- In3SiCN3 [Pm, #6], (010)-oriented surface: ML-r2SCAN+rVV10 ionization potential 4.78 eV
- amorphous Sb35Ge3Si7S55: an ML model of a learned potential density 3.68 g/cm³
- Y6CdSi2S14 [P3, #143]: ML-r²SCAN shear modulus 33.9 GPa
- MgAlAgP2 [P1, #1], Ag_i: ML-DD-RSH-CAM (remark: further charges may be stable) transition level above valence band (0/-1) 1.77 eV
- cubic MgS(100)/monoclinic Al2O3(100) heterojunction: ML-r2SCAN+rVV10 with HSE06 band edges valence offset (film less substrate) 2.04 eV
- Al2Tc2RuC [F-43m, #216]: ML-r²SCAN shear modulus 93 GPa
- amorphous Si70Sr25Ti5 oxide: ML-r²SCAN (remark: a learned potential made the glass) estimated gap with tail states 3.49 eV
- amorphous Se0.46Ga0.26As0.15Sb0.13: ML-r2SCAN+rVV10 (remark: a learned potential made the glass) density 4.98 g/cm³
- Al4Zn8Co3 [Cmmm, #65], migration of the Co vacancy, path: the easiest: ML-r2SCAN on a learned potential's paths migration barrier 1.85 eV
- amorphous Ga31Zr18Se51: ML-r2SCAN+rVV10 (remark: a learned potential made the glass) Young's modulus 47.1 GPa
- Ni2AuAl3 [P4/mmm]: ML-r²SCAN estimated band gap 0.00 eV
- Zn3Sc3N5 [P6_3/mmc, #194], (10-12)-oriented surface, from the bulk band edges: ML-HSE ionization potential 4.05 eV
- Ca3Pr2Se4O14 [P-3m1, #164]: ML-r²SCAN (remark: without LO-TO splitting) top optical phonon 869 cm⁻¹
- film of orthorhombic PtGe(001) on trigonal SiO2(10-11), coincidence cell 2: ML-r2SCAN+rVV10 (remark: this method failed a lab check) work of separation 1.82 J/m²
- amorphous Te46Bi41Zr7Hf6 oxide: ML-r2SCAN+rVV10 (remark: a learned potential made the glass) density 6.91 g/cm³
- TlYHgTe3 [Cmcm, #63], (041)-oriented surface, from the bulk band edges: ML-HSE ionization potential 5.03 eV